ML-r2SCAN+U predicts that a (11-1)-oriented RbMnF₄·Cl₂O surface in #15 (from the bulk band edges) has an IP of 7.43 eV.
ML-HSE06 gives the (201) surface of CaHg2Cd2O4(OH)Cl in C2/m (from the bulk band edges) an IP of 6.90 eV.
ML-r2SCAN predicts that a (1-20)-oriented BaGd₄Te₈O₃₁ surface in #2 (from the bulk band edges) has an IP of 7.51 eV.
ML-r2SCAN+U gives a (0001)-oriented AlCrWO₆ surface in #163 (from the bulk band edges) an IP of 7.57 eV.
ML-HSE06 gives the (100) surface of Rb3VCl6 in C2/c (from the bulk band edges) an IP of 6.13 eV.
ML-HSE06 predicts that the (201) surface of Cs2Cu2SnO4 in C2/c (from the bulk band edges) has an IP of 4.16 eV.
ML-r2SCAN predicts that a (101)-oriented Rb₈Sn₃O₁₀ surface in #141 (from the bulk band edges) has an IP of 3.78 eV.
ML-HSE06 gives a (101)-oriented SrCeAuTeSe₂ surface in #12 (from the bulk band edges) an IP of 5.24 eV.
ML-HSE06 gives the (100) face of arsenic(III) telluride (As₂Te₃) in #14 (from the bulk band edges) an IP of 5.05 eV.
ML-r2SCAN predicts that a (120)-oriented Al₃V₂PPbO₁₃ surface in #81 (from the bulk band edges) has an IP of 7.88 eV.
ML-r2SCAN+rVV10 predicts that the (111) surface of Ca3SrTe4 in P4/mmm (from the bulk band edges) has an IP of 4.73 eV.
ML-HSE06 predicts that the (010) surface of MnAlSb2PdO10 in Pmn21 (from the bulk band edges) has an IP of 8.53 eV.
ML-HSE06 gives the (01-18) surface of MgSi4C4 in R-3m (from the bulk band edges) an IP of 5.38 eV.
ML-HSE06 gives the (10-11) face of samarium(III) hydride (SmH₃) in #165 (from the bulk band edges) (remark: 4f levels left out) an IP of 4.27 eV.
ML-HSE06 gives a (10-10)-oriented Sr₃Mg₂Cu₂Sb₄ surface in #164 (from the bulk band edges) an IP of 2.58 eV.
ML-r2SCAN gives the (11-20) surface of CsRb2YNb2O8 in P-3m1 (from the bulk band edges) an IP of 6.88 eV.
ML-HSE06 predicts that a (100)-oriented ZnSi₄Ge₆H₁₃O₈ surface in #2 (from the bulk band edges) has an IP of 5.82 eV.
ML-HSE06 predicts that a (112)-oriented Ho₂Hf₃Zr₆S₂₁ surface in #15 (from the bulk band edges) (remark: 4f levels left out) has an IP of 6.69 eV.
ML-HSE06 gives a (110)-oriented LuAl₇O₁₂ surface in #2 (from the bulk band edges) an IP of 7.73 eV.
ML-r2SCAN predicts that a (010)-oriented Bi₃O₄F surface in #5 (from the bulk band edges) has an IP of 5.60 eV.
ML-r2SCAN+rVV10 gives a (110)-oriented CaZnS₂ surface in #33 (from the bulk band edges) an IP of 5.69 eV.
ML-r2SCAN+U gives the (10-1) surface of Bi2MnFeO6 in P1 (from the bulk band edges) an IP of 4.77 eV.
ML-HSE06 predicts that a (010)-oriented NaZn₂IV₂O₈ surface in #64 (from the bulk band edges) has an IP of 7.25 eV.
ML-HSE06 predicts that a (010)-oriented BaScBS₄ surface in #11 (from the bulk band edges) has an IP of 6.04 eV.